Machine-learning estimates, not calculations

Task: estimate the ML-r2SCAN+rVV10 result for hexagonal Cr₂AlC (0001) deposited on rhombohedral Ni₃C (011̄2).
Answer: interfacial work of separation 4.94 J/m²

Q: What does ML-r2SCAN+rVV10 give for an Os (0001)/InTaO₄ (1̄11) (wolframite structure) stack (remark: this method failed a lab check: a work of adhesion's change between two substrates)?
A: The interfacial work of separation is 1.55 J/m².

Task: estimate the ML-r2SCAN+rVV10 result for cubic HoTl (110) deposited on cubic Mo (100).
Answer: interfacial work of separation 3.47 J/m²

Q: What does ML-r2SCAN+rVV10 give for Pnma PdSi(011) on P42/nmc ZrO2(001) (remark: this method failed a lab check: work of separation)?
A: The interfacial work of separation is 1.37 J/m².

Q: What does ML-r2SCAN+rVV10 give for hexagonal TaSi₂ (0001) deposited on trigonal Sb₂Te (0001)?
A: The interfacial work of separation is 1.29 J/m².

Task: estimate the ML-r2SCAN+rVV10 result for orthorhombic Bi₂MoO₆ (120) deposited on tetragonal Ba₄Sb₂O (101).
Answer: interfacial work of separation 1.41 J/m²

Q: What does ML-r2SCAN+rVV10 give for tetragonal Zr₂Ni (211) deposited on tetragonal MnGa (001)?
A: The interfacial work of separation is 3.81 J/m².

Task: estimate the ML-r2SCAN+rVV10 result for Im-3m W(100) on Fm-3m Ar(111) (remark: this method failed a lab check: work of separation).
Answer: interfacial work of separation 0.25 J/m²

Q: What does ML-r2SCAN+rVV10 give for a Tl (0001)/AlN (101̄0) (wurtzite structure) stack (remark: this method failed its lab check)?
A: The interfacial work of separation is 0.95 J/m².

Q: What does ML-r2SCAN+rVV10 give for tetragonal Sn (100) deposited on cubic Li₂O (111) (remark: this method failed a lab check: work of separation)?
A: The interfacial work of separation is 0.42 J/m².

Task: estimate the ML-r2SCAN+rVV10 result for cubic TiRu (100) deposited on cubic Nb (110).
Answer: interfacial work of separation 4.88 J/m²

Q: What does ML-r2SCAN+rVV10 give for hexagonal Hf₂S (101̄0) deposited on rhombohedral CrI₃ (0001) (remark: this method failed a lab check: work of separation)?
A: The interfacial work of separation is 0.72 J/m².

Q: What does ML-r2SCAN+rVV10 give for cubic RuAl (111) deposited on cubic CdSe (111)A (remark: this method failed a lab check: work of separation)?
A: The interfacial work of separation is 1.98 J/m².

Task: estimate the ML-r2SCAN+rVV10 result for rhombohedral LiPb (112̄0) deposited on hexagonal Os (101̄0).
Answer: interfacial work of separation 2.56 J/m²

Task: estimate the ML-r2SCAN+rVV10 result for an Ag (111)/ZnWO₄ (010) (wolframite structure) stack (remark: this method failed a lab check: a work of adhesion's change between two substrates).
Answer: interfacial work of separation 0.62 J/m²

Q: What does ML-r2SCAN+rVV10 give for P6/mmm AlB2(10-11) on I4/mmm Tb2O2Te(103) (remark: this method failed a lab check: work of separation)?
A: The interfacial work of separation is 1.23 J/m².

Task: estimate the ML-r2SCAN+rVV10 result for Fm-3m Rb2PtCl6(110) on P41212 SiO2(100).
Answer: interfacial work of separation 0.92 J/m²

Task: estimate the ML-r2SCAN+rVV10 result for cubic PrHg (110) deposited on tetragonal MnPt (110).
Answer: interfacial work of separation 2.61 J/m²

Q: What does ML-r2SCAN+rVV10 give for a Tl (0001)/CaSnO₃ (001) (orthorhombic perovskite structure) stack (remark: this method failed a lab check: a work of adhesion's change between two substrates)?
A: The interfacial work of separation is 0.77 J/m².

Task: estimate the ML-r2SCAN+rVV10 result for tetragonal NbP (101) deposited on rhombohedral RbErO₂ (0001) (remark: this method failed a lab check: work of separation).
Answer: interfacial work of separation 0.6 J/m²

Q: What does ML-r2SCAN+rVV10 give for hexagonal AlTi₄N₃ (0001) deposited on tetragonal ZrH₂ (112)?
A: The interfacial work of separation is 2.89 J/m².

Q: What does ML-r2SCAN+rVV10 give for cubic ScS (100) deposited on cubic Co₂MnGa (100)?
A: The interfacial work of separation is 2.25 J/m².

Q: What does ML-r2SCAN+rVV10 give for rhombohedral NiS (101̄1) deposited on hexagonal MoN (112̄0)?
A: The interfacial work of separation is 2.79 J/m².

Task: estimate the ML-r2SCAN+rVV10 result for monoclinic ScNbO₄ (110) deposited on tetragonal ZrO₂ (001).
Answer: interfacial work of separation 1.82 J/m²

Task: estimate the ML-r2SCAN+rVV10 result for Sc(0001) on LiCl(110) (rock salt structure) (remark: this method failed a lab check: a work of adhesion's change between two substrates).
Answer: interfacial work of separation 0.89 J/m²

Task: estimate the ML-r2SCAN+rVV10 result for tetragonal Ca₄Bi₂O (001) deposited on cubic KCl (100).
Answer: interfacial work of separation 0.29 J/m²

Task: estimate the ML-r2SCAN+rVV10 result for Pm-3m NiAl(110) on Fddd Ag2SeO4(001) (remark: this method failed a lab check: work of separation).
Answer: interfacial work of separation 2.19 J/m²

Task: estimate the ML-r2SCAN+rVV10 result for hexagonal Tm (101̄0) deposited on tetragonal Ni₂B (110).
Answer: interfacial work of separation 4.3 J/m²

Q: What does ML-r2SCAN+rVV10 give for hexagonal YCu₅ (101̄0) deposited on cubic Pb (100)?
A: The interfacial work of separation is 1.7 J/m².

Q: What does ML-r2SCAN+rVV10 give for cubic CdSe (110) deposited on cubic NaI (110)?
A: The interfacial work of separation is 0.52 J/m².

Task: estimate the ML-r2SCAN+rVV10 result for orthorhombic Y₄C₅ (010) deposited on hexagonal SrCuAs (0001) (remark: this method failed a lab check: work of separation).
Answer: interfacial work of separation 1.16 J/m²

Task: estimate the ML-r2SCAN+rVV10 result for hexagonal LiPd (0001) deposited on orthorhombic Mg₂PN₃ (100) (remark: this method failed a lab check: work of separation).
Answer: interfacial work of separation 1.11 J/m²